Estimates for ideal, clean interfaces

Task: estimate the surrogate r²SCAN+rVV10 result for P-3m1 HfS2(0001) on Fm-3m Li2S(111).
Answer: work of separation 0.38 J/m2

Q: What does surrogate r²SCAN+rVV10 give for a TiSi2(021) [Cmcm]/cubic RuAl(110) junction?
A: The work of separation is 4.01 J/m2.

Q: What does surrogate r²SCAN+rVV10 give for a rhombohedral NaScO2(0001)/palmierite-type Sr3V2O8(0001) junction?
A: The work of separation is 1.65 J/m2.

Q: What does surrogate r²SCAN+rVV10 give for a rock-salt ThP(100)/defect chalcopyrite ZnIn2Se4(100) junction (remark: this method failed a lab check: work of separation)?
A: The work of separation is 1.04 J/m2.

Task: estimate the surrogate r²SCAN+rVV10 result for a rhombohedral LaCuO3(11-20)/trigonal Ta2C(0001) junction.
Answer: work of separation 5.87 J/m2

Q: What does surrogate r²SCAN+rVV10 give for a cubic SrPd2(111)/tetragonal BaTiO3(100) junction (remark: this method failed a lab check: work of separation)?
A: The work of separation is 1.63 J/m2.

Task: estimate the surrogate r²SCAN+rVV10 result for C2/m CoGe(001) on Im-3m Mo(110).
Answer: work of separation 4.34 J/m2

Q: What does surrogate r²SCAN+rVV10 give for Fm-3m VN(100) on R-3m NaTmS2(0001) (remark: this method failed a lab check: work of separation)?
A: The work of separation is 0.38 J/m2.

Q: What does surrogate r²SCAN+rVV10 give for a rhombohedral Bi2GeTe4(0001)/α-CdP2(100) junction?
A: The work of separation is 0.41 J/m2.

Task: estimate the surrogate r²SCAN+rVV10 result for a trigonal TiTe2(0001)/trigonal MgCl2(0001) junction (remark: this method failed a lab check: work of separation).
Answer: work of separation 0.24 J/m2

Q: What does surrogate r²SCAN+rVV10 give for a bcc Nb(110)/chalcopyrite CuBS2(101) junction (remark: this method failed a lab check: work of separation)?
A: The work of separation is 2.8 J/m2.

Task: estimate the surrogate r²SCAN+rVV10 result for P63mc GaN(10-10) on P63/mmc K3Bi(0001).
Answer: work of separation 1.17 J/m2

Q: What does surrogate r²SCAN+rVV10 give for a cubic LaRu2(100)/zinc-blende AlSb(100) junction (remark: this method failed a lab check: work of separation)?
A: The work of separation is 2.56 J/m2.

Q: What does surrogate r²SCAN+rVV10 give for a NaTl-type LiGa(110)/hexagonal Tc(0001) junction?
A: The work of separation is 3.09 J/m2.

Task: estimate the surrogate r²SCAN+rVV10 result for Fm-3m TiN(100) on Fm-3m PbS(110) (remark: this method failed a lab check: work of separation).
Answer: work of separation 0.91 J/m2

Q: What does surrogate r²SCAN+rVV10 give for Fm-3m NiSi2(111) on R-3m RbLuS2(0001) (remark: this method failed a lab check: work of separation)?
A: The work of separation is 0.43 J/m2.

Q: What does surrogate r²SCAN+rVV10 give for a cubic YZn(110)/tetragonal W2B(101) junction?
A: The work of separation is 3.56 J/m2.

Q: What does surrogate r²SCAN+rVV10 give for a cubic Ti2C(100)/cubic RbCaF3(100) junction (remark: this method failed a lab check: work of separation)?
A: The work of separation is 1.37 J/m2.

Task: estimate the surrogate r²SCAN+rVV10 result for a tetragonal AcOCl(001)/cubic RbH(100) junction.
Answer: work of separation 0.2 J/m2

Q: What does surrogate r²SCAN+rVV10 give for a B2 TiTc(111)/rhombohedral Sb2Te2Se(0001) junction (remark: this method failed a lab check: work of separation)?
A: The work of separation is 2.53 J/m2.

Task: estimate the surrogate r²SCAN+rVV10 result for a hexagonal La(0001)/rhombohedral Ti2O3(11-20) junction.
Answer: work of separation 1.86 J/m2

Q: What does surrogate r²SCAN+rVV10 give for La(111)/La-terminated La2SiO5(010) (remark: this method failed a lab check: a work of adhesion's change between two substrates)?
A: The work of separation is 1.27 J/m2.

Task: estimate the surrogate r²SCAN+rVV10 result for P4/mmm FePt(101) on P63/mcm Zr5Si3(0001).
Answer: work of separation 3.56 J/m2

Task: estimate the surrogate r²SCAN+rVV10 result for a bcc Na(110)/tetragonal NbAs(101) junction.
Answer: work of separation 1.53 J/m2